Output of a DFT surrogate for real and hypothetical materials.

- fcc Rh(111)/rhombohedral CrCl3(0001) interface: ML-r²SCAN+rVV10 with HSE06 band edges (remark: this method failed a lab check) n-type Schottky barrier height 0.9 eV
- Fm-3m TiC(100) on Fm-3m SrSe(100): ML-r²SCAN+rVV10 with HSE06 band edges (remark: this method failed a lab check) n-type Schottky barrier height 1.9 eV
- Cmcm ZrSi(111) on Fm-3m HfO2(111): ML-r²SCAN+rVV10 with HSE06 band edges (remark: this method failed a lab check) n-type Schottky barrier height 1.5 eV
- fcc Rh(110)/tetragonal CdZnTe2(100) [zincblende (110)] interface: ML-r²SCAN+rVV10 with HSE06 band edges (remark: this method failed a lab check) n-type Schottky barrier height 0.6 eV
- I4/mmm Y2BiO2(103) on Pnma K2SO4(100): ML-r²SCAN+rVV10 with HSE06 band edges (remark: this method failed a lab check) n-type Schottky barrier height 2.3 eV
- hexagonal TaB2(10-12)/rhombohedral KLaTe2(10-14) interface: ML-r²SCAN+rVV10 with HSE06 band edges (remark: this method failed a lab check) n-type Schottky barrier height 0.5 eV
- cubic HfRu(110)/cubic SrTe(100) interface: ML-r²SCAN+rVV10 with HSE06 band edges (remark: this method failed a lab check) n-type Schottky barrier height 0.3 eV
- orthorhombic V3B4(001)/cubic PbS(110) interface: ML-r²SCAN+rVV10 with HSE06 band edges (remark: this method failed a lab check) n-type Schottky barrier height -0.2 eV